Every entry in this file is a machine-learned estimate of what the listed functional would return, not a calculated or measured result. Some random noise has been added.

For the energy of segregation (dopant at the optimal interface site minus dopant in the semiconductor) of one Zn atom in place of a host Si atom at the boundary between Si(001) and a film of Hf (remark: an idealized interface), estimated r2SCAN yields about -2.4 eV.
If estimated r2SCAN is used for Ru(0001) on Zr-ended CaZrO3(010) (orthorhombic perovskite structure) with 11.4 C atoms per square nanometre between them (remark: not checked against measurements), the resulting work of separation after relaxation is 1.3 J/m².
The table lists the estimated r2SCAN+rVV10 relaxed work of separation (cost per unit area of detaching the film, with the impurity on the more favourable face) for an interface holding 11.8 atoms/nm² of O between W(110) and IrO2(100) (rutile structure) (remark: this method has passed no lab check, and failed one on pairs that react) as 0.9 J/m².
System: a single Fe interstitial located at the Si(110)/TaV2 boundary (remark: an idealized interface); functional: estimated r2SCAN; dopant segregation energy (positive if the dopant prefers the semiconductor interior to every interface site): -2.59 eV.
The best-site segregation energy for an interface between Ni2Ge (Co2Si type) and Ge(110) containing one S atom in an interstitial position (remark: an idealized interface), according to estimated r2SCAN, is about -1.6 eV.
In the case of the O interstitial at the plane of contact between amorphous ZrO1.71N0.19 and SiGe3(001) (remark: an idealized interface; a learned potential made the glass), the segregation energy (final minus initial energy as the dopant leaves the semiconductor interior for the best interface site) from estimated r2SCAN is -1.2 eV.
